IrRh (P63/mmc), neutral Ir vacancy, Ir-rich; ML-r2SCAN; energy of formation: 1.5 eV
AlGaSb2 (001)–Ni3Si interface; ML-r²SCAN with HSE06 band edges (remark: this method failed a lab check); electron injection barrier: 0.5 eV
amorphous La2O3–Al2O3–SiO2 (43.5 mol% La2O3, 30.4 mol% Al2O3, 26.1 mol% SiO2); ML-r²SCAN with HSE06's shift (remark: a learned potential made the glass; this method failed a lab check); predicted Tauc optical gap: 5.8 eV
ZnO (000-1)–TiSi interface; ML-r²SCAN with HSE06 band edges (remark: this method failed a lab check); electron injection barrier: 0.1 eV
GaAu5Ca6 (Cmmm, No. 65), interchange of one Au atom and one Ga atom, charge: 0; ML-r2SCAN; antisite pair formation energy (nearby sites): -0.1 eV
Rh2SmSb2 (P4/nmm, No. 129), (1 1 2)-oriented surface; ML-RPBE; COOH adsorption energy using the revised PBE functional of Hammer, Hansen and Nørskov: -0.9 eV
amorphous Si70Ge22Bi8; ML-r2SCAN (remark: a learned potential made the glass); static dielectric constant: 18
SiIrTe (P21), Si vacancy; ML-r²SCAN with HSE06 band edges (remark: further charges may be stable); (-/0) level relative to the valence band maximum: 0.7 eV
Pt3TiZr2 (Immm, No. 71), (1 0 0)-oriented surface; ML-r2SCAN; surface energy γ: 1.9 J/m2
film of crystalline InFeC2 on a-Al2O3; ML-r2SCAN (remark: a learned potential made the glass; this method failed a lab check); EWF: 4.1 eV
Al17Ta19Ge25 (Imm2, No. 44), V_Ta⁰, Ta-rich limit; ML-r2SCAN; energy of formation: 0.8 eV
InP (110) [F-43m] with an Y2SiO5 (10-1) [C2/c] overlayer; ML-r²SCAN+rVV10 with HSE06 band edges; valence band lineup (Y2SiO5 measured from InP): -2.9 eV
BeSi2SnGe2N6 (Pna21, No. 33); ML-HSE06; predicted VBM–CBM gap: 2.8 eV
film of crystalline Mo3Nb on a-Al2O3, with 2 interfacial O atoms per nm²; ML-r2SCAN (remark: a learned potential made the glass; this method failed a lab check); EWF: 4.2 eV
VLi2S2 (P-3m1, No. 164); ML-r²SCAN+U; bulk modulus B_0: 59 GPa
PdNiLi4O6 (C2, No. 5); ML-r²SCAN+U; average electron effective mass: 2.4 m_e
V7Bi3O24 (P1); ML-r²SCAN+U; effective mass of holes: 11 m_e
CuInSeS (Cc), Mg on Cu's site; ML-HSE06 (remark: further charges may be stable); (0/+) level relative to the valence band maximum: 1.0 eV
KTaO3/K0.5Ag0.5NbO3 on Ba0.5Sr0.5TiO3(001); an ML model of a dielectric-dependent hybrid+SOC (remark: this method failed a lab check); valence band lineup (KTaO3 measured from K0.5Ag0.5NbO3): -0.6 eV
C (carbon) (P63/mmc, No. 194), single gallium impurity atom; ML-r²SCAN+rVV10; solution energy E_sol (elemental solute reference): 6.9 eV
film of Mn3La on a-ZrO2; ML-r2SCAN (remark: a learned potential made the glass); work of separation with slabs frozen at the interface geometry: 3.0 J/m2
Sr2ScTaS6 (P21/c); ML-r2SCAN; predicted VBM–CBM gap: 1.3 eV
Sr3SeS2 (P-3m1, No. 164), at T = 300 K; ML-r²SCAN+rVV10; lattice thermal conductivity without isotope scattering: 8 W/mK
Dy2Ti2O7 (dysprosium dititanate) (C2/m, No. 12), (2 0 -1)-oriented surface, from the bulk band edges; ML-HSE06 (remark: 4f levels left out); ionisation energy: 8.2 eV